{"formula": "BaH2", "sg": "P42/mnm", "case": "(101) surface", "xc": "ML-r²SCAN", "surface formation energy [J/m^2]": 0.39}
{"formula": "Be8Fe2ULi(001) slab", "sg": "Pmc21", "xc": "ML-r²SCAN", "surface formation energy [J/m^2]": 2.00}